compound  symmetry  system  functional  result
CoC5NH3I4  P-1  -  ML-r2SCAN+rVV10  energy spacing of the two uppermost valence bands 0.07 eV
C30H28Ir2N6O10  P-1, #2  (001)-oriented surface, from the bulk band edges  ML-HSE06 hybrid DFT  conduction band minimum below the vacuum level 3.0 eV
Zr2NiSb2  P63/mmc, #194  -  ML-r2SCAN meta-GGA  lightness (L*) 75
PtSn2O6  P42/mnm, #136  at T = 300 K  ML-r2SCAN meta-GGA  CV 2.6 MJ/(m³ K)